Estimates, from a fitted model

Columns: ML-estimated band-gap energy [electronvolts]; ML-estimated Debye temperature θ_D [K]; ML-estimated formation enthalpy [eV per atom]
Li$_{1.3}$Mn$_{0.7}$C$_2$: 2.08 480 0.01
CsSrAsS$_4$: 2.87 180 -1.19
diphosphorus trisulfide: 3.11 230 -0.25
Na$_{0.41}$Ag$_{0.59}$LiTe: 1.85 190 -0.84
In$_{0.2}$Al$_{0.8}$PO$_4$: 6.61 470 -2.85
Cs$_6$Co$_2$O$_5$: 1.86 150 -1.38
V$_{0.75}$P$_{0.25}$O$_2$: 1.32 520 -2.55
Rb$_2$Ga$_{1.6}$In$_{0.4}$P$_2$S$_9$: 3.05 230 -0.89